# A fitted model's guesses for materials that may not exist (not simulated directly)

crystal	symmetry	system	theory	remark	result
Ni3Sn	I4/mcm	(112) surface	ML-r²SCAN	-	E_vac − EF 4.53 eV
GaLa2Ni2	Immm, no. 71	-	ML-r²SCAN	-	K0 76 GPa
amorphous Hf65Si35 oxynitride with 35% N	-	-	ML-r²SCAN	a learned potential made the glass	DC dielectric constant 15.9
amorphous Ge4S42Te54	-	-	ML-r2SCAN+rVV10	a learned potential made the glass	E_form 0.10 eV per atom